Estimated by a model fitted to DFT

Within estimated r²SCAN+rVV10, a Cu<sub>6</sub>Sn<sub>5</sub> (100) [C2/c]/Pt (111) [Fm-3m] stack is found to have a separation work of 3.28 J m⁻².
a LaMg (100) [Pm-3m]/Pd<sub>3</sub>Sn (111) [Pm-3m] stack was studied in estimated r²SCAN+rVV10, where its separation work equals 2.69 J m⁻².
Within estimated r²SCAN+rVV10, a MgPd (111) [Pm-3m]/GaSe (0001) [P-6m2] stack (remark: this method failed a lab check: work of separation) is found to have a separation work of 0.86 J m⁻².
Within estimated r²SCAN+rVV10, Pm-3m HoMg(110) on P-6m2 NbN(10-11) is found to have a separation work of 3.03 J m⁻².
Within estimated r²SCAN+rVV10, P63/mmc V2AlC(10-10) on I4/mcm CuAl2(211) is found to have a separation work of 2.5 J m⁻².
Within estimated r²SCAN+rVV10, a Pt (111) [Fm-3m]/ZrO<sub>2</sub> (001) [P4<sub>2</sub>/nmc] stack (remark: this method failed a lab check: work of separation) is found to have a separation work of 1.42 J m⁻².
Within estimated r²SCAN+rVV10, a Ti (0001) [P6<sub>3</sub>/mmc]/ZrRu (100) [Pm-3m] stack is found to have a separation work of 5.53 J m⁻².
Within estimated r²SCAN+rVV10, a LaNi<sub>2</sub> (111) [Fd-3m]/TiB<sub>2</sub> (0001) [P6/mmm] stack is found to have a separation work of 4.47 J m⁻².